Surrogate-model predictions

- LiTaO3 [R3c], Ru migration by the interstitial mechanism, rhombohedral, charge +1: ML-estimated r2SCAN migration barrier 1.77 eV
- BAs [F-43m], Re_i migration, zinc-blende, neutral charge state: estimated r2SCAN migration barrier 2.15 eV
- TiO2 [I41/amd], I_i migration, anatase, 1+ charge state: ML-predicted r2SCAN migration barrier 1.08 eV
- InGaZnO4 [P2/m], Sc_i migration, ordered crystalline, 3+ charge state: ML-predicted HSE06 migration barrier 1.17 eV